1. Ge$_{2}$O$_{6}$S$_{7}$Y$_{2}$Zn$_{6}$ (P$\bar{4}$m2), (100) surface plane: ML-DFT (r2SCAN) surface energy per unit area 0.87 J/m^2
2. interface between Bi (0001) and V$_{2}$O$_{5}$ (001) (shcherbinaite type): ML-r²SCAN+rVV10 (remark: this method failed a lab check) work of separation 0.49 J/m^2
3. tetragonal Cu2ZnGeS4(001)/tetragonal Bi2O2Se(103): ML-r²SCAN+rVV10 with HSE06 band edges valence-band edge of Cu$_{2}$ZnGeS$_{4}$ above that of Bi$_{2}$O$_{2}$Se 0.60 eV
4. TiO$_{1.45}$N$_{0.36}$/ML MoS$_{2}$ heterojunction: ML-r²SCAN with hybrid band edges (remark: a learned potential made the glass; this method failed a lab check) electron tunneling barrier 0.32 eV
5. glassy As$_{17}$Sb$_{35}$Te$_{23}$Se$_{25}$ (at.%): ML-r²SCAN+rVV10 (remark: a learned potential made the glass) density 5.50 g/cm^3
6. Tl(0001) on Ti-ended CaTiO3(010) (orthorhombic perovskite structure): ML-r²SCAN+rVV10 (remark: this method failed a lab check) work of separation 0.60 J/m^2
7. AgCa$_{3}$Sn$_{3}$ (C2/m), (20$\bar{1}$) surface plane: ML-DFT (PBEsol) vacuum work function 2.96 eV
8. BiCd (Pbca), Bi-site Mo (MoBi), in the growth that favours it most: ML-r²SCAN with HSE06 band edges (remark: further charges may be stable) defect formation energy E^f for a mid-gap Fermi level 3.30 eV